Estimated by a model fitted to DFT

formula, functional, remark, interfacial work of separation [J/m²]
RbLuSe2(10-11) with a CaCd2Sb2(0001) overlayer, estimated r2SCAN+rVV10, -, 0.37
LiH(100) with a Si(110) overlayer, estimated r2SCAN+rVV10, -, 0.43
Li(110) on SiC(10−10) (4H structure), estimated r2SCAN+rVV10, this method failed its lab check, 2.88
MgV2O6(001) with a ZrIr3(111) overlayer, estimated r2SCAN+rVV10, this method failed a lab check: work of separation, 1.65
Pm-3m ScPt3(111) on Fm-3m Rb2S(111), estimated r2SCAN+rVV10, this method failed a lab check: work of separation, 1.08
LiBr(100) with an orthorhombic BaTiO3(010) overlayer, estimated r2SCAN+rVV10, -, 0.63
Pt2Ge3(100) with a SrAg5(11-21) overlayer, estimated r2SCAN+rVV10, -, 2.02
NbB(010) with a DyH2(110) overlayer, estimated r2SCAN+rVV10, -, 2.5